Estimates from a network trained on simulations (not calculations).

ML-hybrid DFT (HSE06) gives GdNbO4 (P2/c) a high-frequency relative permittivity of 4.39.